Estimates for ideal, clean interfaces

| crystal | theory | remark | work of separation [J/m²] |
|---|---|---|---|
| hexagonal Ti3Se4(10-10)/α-Ti2Se(100) interface | estimated r2SCAN+rVV10 | - | 1.73 |
| trigonal CaSb2O6(10-12)/rhombohedral CdCN2(01-12) interface | estimated r2SCAN+rVV10 | - | 0.89 |
| hexagonal FeSn(20-21)/rhombohedral MgTiO3(01-12) interface | estimated r2SCAN+rVV10 | this method failed a lab check: work of separation | 1.09 |
| tetragonal TiGa3(101)/hexagonal Nb2AlC(0001) interface | estimated r2SCAN+rVV10 | - | 3.98 |
| rhombohedral RbNdO2(10-14)/orthorhombic Ca2Si(001) interface | estimated r2SCAN+rVV10 | - | 0.69 |
| cubic HfC(100)/trigonal SrMg2As2(0001) interface | estimated r2SCAN+rVV10 | this method failed a lab check: work of separation | 0.89 |
| hexagonal AuSn(10-10)/double perovskite Ca3WO6(001) interface | estimated r2SCAN+rVV10 | this method failed a lab check: work of separation | 0.94 |
| tetragonal YB4(100)/hexagonal Ta2GaC(0001) interface | estimated r2SCAN+rVV10 | - | 3.09 |
| rhombohedral AgScO2(0001)/trigonal BaSb2O6(11-20) interface | estimated r2SCAN+rVV10 | - | 0.91 |
| hexagonal Ta2GaC(0001)/trirutile MgSb2O6(101) interface | estimated r2SCAN+rVV10 | this method failed a lab check: work of separation | 3.58 |
| WSi-terminated W5Si3-type W5Si3(110)–Ir(111) interface | estimated r2SCAN+rVV10 | this method has passed no lab check, and failed one on pairs that react | 5.12 |
| HfO2(010) (Pbca)/orthorhombic BaBr2(100) interface | estimated r2SCAN+rVV10 | - | 1.24 |
| Fm-3m KBr(100) on Fm-3m NaBr(100) | estimated r2SCAN+rVV10 | - | 0.18 |
| C49 HfGe2(010)/tetragonal BaMoO4(112) interface | estimated r2SCAN+rVV10 | this method failed a lab check: work of separation | 1.09 |
| lithium niobate-type LiNbO3(11−20)–Ag(001) interface | estimated r2SCAN+rVV10 | this method failed a lab check: a work of adhesion's change between two substrates | 0.7 |
| R-3m Ti8C5(01-12) on Pm-3m NbO(100) | estimated r2SCAN+rVV10 | - | 4.98 |
| I-42d CuGaTe2(110) on F-43m ZnS(110) | estimated r2SCAN+rVV10 | - | 0.22 |
| P3121 IrGe4(10-10) on P63/mmc TaS2(0001) | estimated r2SCAN+rVV10 | - | 1.06 |
| P63/mmc Zn(10-10) on P3221 SiO2(10-11) | estimated r2SCAN+rVV10 | this method failed a lab check: work of separation | 1.58 |
| Fm-3m HfN(100) on Pm-3m RbGeI3(100) | estimated r2SCAN+rVV10 | this method failed a lab check: work of separation | 1.03 |
| hexagonal MoP(10-10)/rutile-type RuO2(101) interface | estimated r2SCAN+rVV10 | - | 2.21 |
| orthorhombic PtSi(101)/cubic CoGa(110) interface | estimated r2SCAN+rVV10 | - | 2.77 |
| cubic ZrMo2(100)/rhombohedral SrSn2As2(0001) interface | estimated r2SCAN+rVV10 | - | 2.25 |
| F-43m InAs(111)A on R-3m TlBiS2(01-12) | estimated r2SCAN+rVV10 | - | 1.14 |